A fitted model's guesses for materials that may not exist

ML-r²SCAN shifted to the HSE06 gap run on tetragonal Mn2OCl2 [P4_2/nmc] finished: efficiency of an ideal solar cell 0.5 μm thick by direct absorption = 0.0 %
ML-r²SCAN+rVV10 run on monoclinic CoGe(110) with a W(110) (Im-3m) overlayer finished: contact potential = 0.18 eV
ML-r²SCAN+U shifted to the HSE06 gap run on orthorhombic NO(PO4) [Pna2_1] finished: onset of direct absorption at 10 per μm = 4.48 eV
ML-r²SCAN+U+rVV10 run on triclinic KHgVF6 [P1] finished: Debye temperature of the mean phonon frequency = 462 K
ML-HSE06 run on rhombohedral Sr5Ga12Ni5O28 [R3], substitutional manganese on the gallium site (remark: further charges may be stable) finished: transition level below conduction band (0/-1) = 1.31 eV
ML-r²SCAN run on cubic Cu4B6O12S [I-43m], 300 K finished: four phonon percent of heat carrying phonons scattering = 13.6
ML-r²SCAN run on orthorhombic Y2MgSe [Cmcm] finished: Debye temperature = 296 K
ML-r²SCAN run on orthorhombic CsLiLa2O4 [Cmcm] finished: Debye temperature of the mean phonon frequency = 486 K
ML-r²SCAN run on trigonal La3Te2Pt [P-3m1] finished: mean interband ε2 from 800 to 2500 nm = 18.1
ML-r²SCAN run on ZrY2Mo2 [Cmcm] finished: reflectance (550 nm) = 54.1 %
ML-r²SCAN with spin–orbit coupling run on monoclinic B8SbP7H40 [P2_1] finished: r2SCAN gap with the coupling = 4.20 eV
ML-r²SCAN+rVV10 run on Pnma Sr3SiO(010) on Fm-3m HfO2(111) finished: shortest distance across = 1.91 Å